Machine-learning estimates, not calculations

| Formula | Space group | Case | Functional | Remark | Result |
|---|---|---|---|---|---|
| zinc monoxide | - | nearest-neighbor Sn(Zn)–Cᵢ pair | estimated HSE06 | - | pair binding energy (positive means attraction) for Sn(Zn)²⁺ + Cᵢ¹⁺ ⇌ (Sn(Zn)–Cᵢ)³⁺ -1.06 eV |
| beta-gallium sesquioxide | #12 | nearest-neighbor V(O)–Liᵢ pair | ML-predicted HSE06 | shallow levels aren't counted | transition level ε(3+/1+) measured from the VBM 2.39 eV |
| h-boron nitride | #194 | nearest-neighbor Mg(B)–Liᵢ pair | ML-HSE06 | shallow levels aren't counted | donor ionization energy (1+/0) 4.59 eV |
| bixbyite scandium sesquioxide | #206 | diffusion of the S(O)-V(O) complex, q=-2 | surrogate HSE06 | - | migration barrier 3.52 eV |
| monoclinic HfO2 | P21/c | Mg on Hf's site next to Ni on Hf's site | estimated HSE06 | - | pair binding energy (positive means attraction) for Mg(Hf)²⁻ + Ni(Hf)¹⁻ ⇌ (Mg(Hf)–Ni(Hf))³⁻ -0.06 eV |
| diamond cubic Si | Fd-3m | Te on Si's site next to interstitial Na | ML-predicted HSE06 | shallow levels aren't counted | transition level ε(3+/2+) measured from the VBM 0.23 eV |
| AlN | P63mc | Br migration by the vacancy mechanism, wurtzite, on N's site, paired with a vacancy of N, charge +1 | ML-HSE06 | - | migration barrier 5.17 eV |
| alpha-quartz silicon(IV) oxide | #154 | nearest-neighbor F(O)–Kᵢ pair | estimated HSE06 | shallow levels aren't counted | transition level ε(2+/0) measured from the VBM 3.86 eV |
| indium gallium zinc oxide | #10 | nearest-neighbor Te(O)–Zr(Ga) pair, long-range-ordered alloy | ML-predicted HSE06 | - | pair binding energy (positive means attraction) for Te(O)²⁺ + Zr(Ga)¹⁺ ⇌ (Te(O)–Zr(Ga))³⁺ -0.46 eV |
| La2O3 | P-3m1 | vanadium migration by the interstitial mechanism, hexagonal, charge +1 | ML-estimated r2SCAN | - | migration barrier 1.27 eV |
| 4H-carborundum | - | nearest-neighbor Si(C)–Ta(Si) pair | ML-HSE06 | shallow levels aren't counted | transition level ε(3+/2+) measured from the VBM 0.12 eV |
| 2H-tungsten(IV) selenide | - | nearest-neighbor Ga(Se)–O(Se) pair | surrogate HSE06 | - | pair binding energy (positive means attraction) for Fermi energy at the valence band edge 0.27 eV |